compound	symmetry	case	theory	average electron effective mass [m₀]
Ga4Se3S	P63mc	carriers: electrons	ML-HSE06 with spin-orbit coupling where it matters, over all directions	0.40
Ba35BeO36	P3m1	-	ML-r2SCAN	0.78
CsTlPb4Br5Cl5	P1	-	ML-r2SCAN+rVV10	0.71
BaCaReTiO6	P4mm	-	ML-r2SCAN+U	0.77
ordered GeTe0.2S1.8	P-4	-	ML-r2SCAN+rVV10	0.89
CaYMnO4F	C2/c	-	ML-r2SCAN+U	1.48
Co3B7O13I	R3c	-	ML-r2SCAN+U	36
Hf(AsO4)F	C2/m	-	ML-r2SCAN	1.06
CaTcBr6	C2/m	-	ML-r2SCAN+rVV10	4.0
Tl2GeIBr3	I4mm	-	ML-r2SCAN+rVV10	0.236
C10H8AlN8P2	P-1	-	ML-r2SCAN+rVV10	7.0
Cd2Sb2CSO8	C2/c	-	ML-r2SCAN	0.86